Machine-learning estimates, not calculations

| Compound | Method | Remark | Result |
|---|---|---|---|
| Fe(110) on Al2O3(0001) (corundum structure) | ML-r2SCAN+rVV10 | this method failed a lab check: a work of adhesion's change between two substrates | work of separation (WoS) 1.65 J m⁻² |
| cubic TaN(100)/hexagonal Nb2GaC(0001) interface | ML-r2SCAN+rVV10 | - | work of interfacial separation 3.87 J m⁻² |
| Fm-3m YP(100) on P63/mmc NiAs(10-11) | ML-r2SCAN+rVV10 | - | work of interfacial separation 1.6 J m⁻² |
| cubic CuCl(110)/orthorhombic perovskite NdRhO3(100) interface | ML-r2SCAN+rVV10 | - | work of interfacial separation 1.15 J m⁻² |
| RuAl(110) on SrMoO4(112) (scheelite structure) | ML-r2SCAN+rVV10 | this method failed a lab check: a work of adhesion's change between two substrates | work of separation (WoS) 0.82 J m⁻² |
| hexagonal Dy(0001)/chalcopyrite CaGeN2(110) interface | ML-r2SCAN+rVV10 | this method failed a lab check: work of separation | work of interfacial separation 2.49 J m⁻² |
| rhombohedral CuInO2(01-12)/CaFe2O4-type SrY2O4(100) interface | ML-r2SCAN+rVV10 | - | work of interfacial separation 1.33 J m⁻² |
| cubic HoTe(100)/tetragonal CrO2(110) interface | ML-r2SCAN+rVV10 | - | work of interfacial separation 2.71 J m⁻² |
| tetragonal WSi2(001)/orthorhombic KAs(001) interface | ML-r2SCAN+rVV10 | this method failed a lab check: work of separation | work of interfacial separation 0.65 J m⁻² |
| P-3m1 Nd2O2S(0001) on 4H SiC(10-10) | ML-r2SCAN+rVV10 | - | work of interfacial separation 1.94 J m⁻² |
| cubic ZrC(100)/CrB-type NiB(010) interface | ML-r2SCAN+rVV10 | - | work of interfacial separation 2.5 J m⁻² |
| tetragonal CuAl2(110)/orthorhombic Cu3Sn(001) interface | ML-r2SCAN+rVV10 | - | work of interfacial separation 2.05 J m⁻² |
| orthorhombic Ti6Ge5(010)/rhombohedral RbHoO2(10-14) interface | ML-r2SCAN+rVV10 | this method failed a lab check: work of separation | work of interfacial separation 1.31 J m⁻² |
| WC-type ZrTe(10-11)/B1 LiF(100) interface | ML-r2SCAN+rVV10 | this method failed a lab check: work of separation | work of interfacial separation 0.52 J m⁻² |
| cubic TaN(100)/monoclinic Ti8Se3(001) interface | ML-r2SCAN+rVV10 | - | work of interfacial separation 2.69 J m⁻² |
| orthorhombic BaPd(010)/orthorhombic V2B3(111) interface | ML-r2SCAN+rVV10 | - | work of interfacial separation 1.65 J m⁻² |